These calculated values have been blurred a little, so none is exact

We ran approximate r2SCAN on mobile interstitial Ru with charge +2 in ZnO in P63mc (wurtzite) (remark: At the highest saddle the closed shell isn't the lowest electronic state; If the spin changes on the way, to 4 unpaired electrons, the barrier in r2SCAN in the smaller cell could be as low as 1.13 eV; If the spin changes on the way, to 2 unpaired electrons, the barrier in r2SCAN could be as low as 1.01 eV; If the spin changes on the way, to 2 unpaired electrons, the barrier in HSE06 could be as low as 1.35 eV) and found that its diffusion barrier (within the (0 0 1) plane) is 2.22 eV.

We ran approximate r2SCAN on Si_Ti with a neighbouring V_Ti in TiN (rock-salt) (remark: The lowest form has the vacancy as far from the guest as the definition allows, so they may repel, and be kept together only by the definition) and found that its migration enthalpy (in all three dimensions) is 4.11 eV.

We ran approximate r2SCAN on diffusing Mo interstitials, q = +3 in GaN (wurtzite, unpaired electrons: 3) (remark: If the spin changes on the way, to 1 unpaired electrons, the barrier in r2SCAN could be as low as 1.70 eV; If the spin changes on the way, to 1 unpaired electrons, the barrier in HSE06 could be as low as 1.93 eV) and found that its kinetic barrier to long-range diffusion (within the (0 0 1) plane) is 1.75 eV.

When B(i) [-1] in wurtzite AlN (unpaired electrons: 2) is calculated with approximate r2SCAN (remark: If the spin changes on the way, to 0 unpaired electrons, the barrier in r2SCAN could be as low as 0.70 eV; In HSE06 the form with 0 unpaired electrons is 0.08 eV lower, and its own barrier is 0.64 eV), the migration barrier (within the (0 0 1) plane) is 2.08 eV.

When O in interstitial configuration in hcp Ti is calculated with approximate r2SCAN, the diffusion barrier (in all three dimensions) is 1.75 eV.

We ran approximate HSE06 on the +2 state of diffusing Mo interstitials in bulk 2H-WSe2 (unpaired electrons: 4) (remark: r2SCAN's barrier changed by -0.13 eV from the smaller supercell to the larger, so it may not be converged in the cell's size) and found that its rate-limiting migration barrier (within the (0 0 1) plane) is 1.28 eV.

We ran approximate DFT-HSE06 on interstitial vanadium diffusion in GeO2 in P3_121, trigonal (α-quartz, doubly positive, unpaired electrons: 3) and found that its E_mig along [0 0 1] is 0.21 eV.

When interstitial Mn atoms [+2] in GaP in F-43m (zinc-blende, unpaired electrons: 5) is calculated with approximate HSE06, the migration barrier (in all three dimensions) is 0.91 eV.

When Hf_int with charge +2 in ZrO2 (monoclinic) is calculated with approximate HSE06, the energy barrier for diffusion (excluding formation) (along [1 0 0]) is 2.35 eV.

When the +4 state of Ru_int in rutile TiO2 (unpaired electrons: 2) is calculated with approximate HSE06 (remark: r2SCAN's barrier changed by -0.53 eV from the smaller supercell to the larger, so it may not be converged in the cell's size), the migration barrier (within the (0 0 1) plane) is 1.86 eV.

When Cr_i(0) in Hf0.5Zr0.5O2 in hafnia's polar orthorhombic form, with Hf and Zr in alternate (001) planes (unpaired electrons: 2) is calculated with approximate r2SCAN (remark: If the spin changes on the way, to 4 unpaired electrons, the barrier in r2SCAN could be as low as 1.94 eV; If the spin changes on the way, to 4 unpaired electrons, the barrier in HSE06 could be as low as 1.79 eV), the long-range migration barrier (along [1 0 0]) is 2.29 eV.

When the interstitial Mo atom with charge +1 in ZnSe (zinc-blende, unpaired electrons: 1) is calculated with approximate r2SCAN (remark: The search reached its limit of time before it had tried every likely hop, so a lower path is likelier than usual; If the spin changes on the way, to 3 unpaired electrons, the barrier in r2SCAN could be as low as 0.98 eV; If the spin changes on the way, to 5 unpaired electrons, the barrier in r2SCAN could be as low as 0.67 eV), the migration enthalpy (in all three dimensions) is 1.97 eV.